Learned estimates of DFT results for known or invented materials (not first-principles results).

Q: What does ML-HSE06 + SOC give for the Ga0.5In0.5As/GaAs interface, coherently strained to (001)-oriented GaAs?
A: The estimated energy gap of the second layer is 1.30 eV.